# Estimates from a network trained on simulations for known or invented materials (not simulated directly)

formula; symmetry; method; remark; highest phonon wavenumber at q = 0 (without LO–TO splitting) [cm⁻¹]
In2TeO6; P21; ML-r2SCANh; without LO-TO splitting; 774
mcconnellite (cuprous chromite); -; ML-r²SCAN; without LO-TO splitting; 713
BiScS3; R3m; ML-r²SCAN; without LO-TO splitting; 323
Bi2Te2S; P21/m; ML-r2SCAN+rVV10; without LO-TO splitting; 246
Ta5Li3Na2Si5O25; C2/c; ML-r2SCAN+U; without LO-TO splitting; 1131
Zn2Mn2Ba3O8; Pmmn; ML-r2SCAN+U; without LO-TO splitting; 667
NaCoPaO4; Imma; ML-r2SCAN+U; without LO-TO splitting; 677
KPbF3; R3c; ML-r²SCAN; without LO-TO splitting; 375
LuY15O24; Pmmn; ML-r²SCAN; without LO-TO splitting; 622
Ir2RuLa4; C2/m; ML-r²SCAN; without LO-TO splitting; 154
HgK2O2; I4/mmm; ML-r2SCAN+rVV10; without LO-TO splitting; 628
SrCaBaSb2; Cmc21; ML-r2SCAN+rVV10; without LO-TO splitting; 213
MgGe(AsO4)2; C2/c; ML-r²SCAN; without LO-TO splitting; 943
ZnSr2O2I2; C2/m; ML-HSEsol; without LO-TO splitting; 647
Al4TlGa3O12; Imma; ML-r2SCAN+rVV10; without LO-TO splitting; 817
ZnAlPTe; R3m; ML-r²SCAN; without LO-TO splitting; 409